# Predictions of a model fitted to DFT

At the ML-r2SCAN meta-GGA level, Cs7RbAg8O8 (cesium rubidium silver oxide) (space group I4/mmm, No. 139) shows an average electron effective mass of 0.98 m0.